Properties predicted by machine learning for known or invented materials (not simulated directly).

Ag2VO2(PO4) (P-1) by ML-r²SCAN → static dielectric constant ε$_{0}$ 14.6
monoclinic RbBiBr$_{4}$ (C2/c) by ML-r2SCAN and r2SCAN+rVV10 → static dielectric constant ε$_{0}$ 8.4
triclinic Ba$_{6}$Ge$_{3}$S$_{8}$O$_{4}$ (P$\bar{1}$) by ML-r²SCAN → static dielectric constant ε$_{0}$ 12.1
rhombohedral Na$_{6}$ZnCl$_{8}$ (R$\bar{3}$) by ML-r²SCAN → static dielectric constant ε$_{0}$ 7.0